Surrogate-model predictions (not simulated directly):

Crystal & Symmetry & Method & Modulus of elasticity [GPa] \\
\hline
ZrTa$_{2}$Pd$_{9}$ & I4/mmm & ML-DFT-r2SCAN & 228 \\